compound  space group  method  m_e* [m0]
BaNpTlAgS10  Pm  ML-DFT (r2SCAN)  9.9
Ca2OCl2  Ibam  ML-r²SCAN, without spin-orbit coupling, over all directions  0.54
Na8FeO6 (sodium iron oxide)  R-3  ML-DFT (r2SCAN)  8.0
Mo2O3(PO4)2  Cm  ML-r²SCAN+U  5.5
ScAlTiO5 (scandium aluminum titanium oxide)  Amm2  ML-DFT (r2SCAN)  2.34
Tl3AsS3  R3m  ML-r²SCAN+rVV10  0.42
Os2ZrSi (osmium zirconium silicide)  Fm-3m  ML-DFT (r2SCAN)  0.59
Tl4Sn3As2S8  Cm  ML-r²SCAN+rVV10  0.58
LaZnInSe3 (lanthanum zinc indium selenide)  P2_1/m  ML-r²SCAN+rVV10  0.66
SiSe3  C2/m  ML-r²SCAN+rVV10  0.52
Cs2PtGaO4 (cesium platinum gallium oxide)  Imm2  ML-r²SCAN+U  14.8
BaW2TeO9  P21  ML-DFT (r2SCAN)  4.5
Pb4SnTe5 (lead tin telluride)  R-3m  ML-r²SCAN+rVV10  0.186
BaMgNbPO7  R-3  ML-DFT (r2SCAN)  4.3
Mg3AmF8 (magnesium americium fluoride)  I4/mmm  ML-DFT (r2SCAN)  0.51
LaCrS3  Pnma  ML-r²SCAN, without spin-orbit coupling, over all directions  0.59